Formula & Space group & Theory & Remark & Result \\
\hline
Bi2MgTiO6 & R3 & ML-DFT-r2SCAN & - & estimated E_g 3.20 eV \\
amorphous Y80Al17In3 oxide & - & ML-r2SCAN+rVV10 & a learned potential made the glass & volumetric mass density 4.92 g/cm³ \\
B3 AlSb(110)/orthorhombic Sr2Si(001) & - & ML-r2SCAN+rVV10 & this method failed a lab check & ideal work of separation 1.19 J/m² \\
Ti2CrC3 & P-3m1 & ML-r2SCAN, quasi-harmonic to first order & - & r²SCAN orientation-averaged coefficient of linear thermal expansion at room temperature 6.5 10⁻⁶/K \\